formula	method	remark	valence band offset ΔE_v (positive if lower in SrTiO₃) [eV]
CaSn₀.₅Ti₀.₅O₃–SrTiO₃ heterointerface (substrate: Ca₀.₅Pb₀.₅Sn₀.₅Ti₀.₅O₃(001))	an ML model of a dielectric-dependent hybrid+SOC	this method failed a lab check	-0.7